Surrogate-model predictions

formula; system; theory; pair binding energy for La_Hf[−] + Mn_Hf[+] → (La_Hf-Mn_Hf)[0] (positive if bound) [eV]
m-hafnium(IV) oxide; Mn-La pair (MnHf–LaHf); surrogate HSE06 hybrid DFT; 0.69